Neural-network predictions (not calculations):

At the ML-r2SCAN+U level, AcSiO4 (space group I4122) (remark: without LO-TO splitting) shows a highest phonon wavenumber at q = 0 (without LO–TO splitting) of 969 cm⁻¹.